compound & symmetry & method & formation energy [eV per atom] \\
\hline
Ca$_3$La$_6$Hf$_2$Mg$_3$N$_4$ & Amm2 & ML-r²SCAN & -0.74 \\